Estimates, from a fitted model

Table. ML-estimated band gap [eV].
Ge0.45Sn0.55S, 1.3
NaScPb2O6, 2.5
Na0.8Rb0.2VCdO4, 3.2
Cs2La4Cu4S9, 2.1
La6MgPb2O14, 3.1
Zn0.96Mn0.04S, 3.6
CsCa(BS2)3, 3.5
Rb2PbI2Br4, 1.9
IAu0.01Cu0.99Se2, 1.6
In2K2Sb2Te9, 0.9
NaSb(PO3)2, 4.0
K2Sn3C3O9F2, 3.9
CuCd2GaSe4, 1.4
Lu1.96Tm0.04CdS4, 2.5
MgRu2O6, 0.26
LaSbP2S6, 2.4
Cu2O0.85N0.15, 2.3
Sr2CaSO6, 5.5
HfS1.12Se0.88, 1.6
Rb0.08Na2.92YCl6, 6.4
SnH5CI2.04Br0.96N2, 1.8
Fe0.5Ni0.5SbSe, 0.29
Na2.5Ba6Sn4.5S16, 2.5
Tb(GaS2)3, 2.7
K2MnO2, 2.6
Al2SnGeS6, 2.2
Yb0.1973Ga0.7893Ta0.4934Nb0.5Cr0.02O4, 3.8
Na2Ta2GeS4 [Ibam], 1.3
Mg0.3Fe0.7O, 2.0
InPdSbO6, 2.0
AsPbS3, 1.9
FePO3, 3.3